At the ML-r2SCAN+rVV10 level, an orthorhombic Ga2HgSiS4(010) slab (Pmn2_1) shows an ionization energy of 5.94 eV.

At the ML-r²SCAN level, monoclinic V3Cr5Si24As12W2 (C2/m) shows an estimated band gap of 0.00 eV.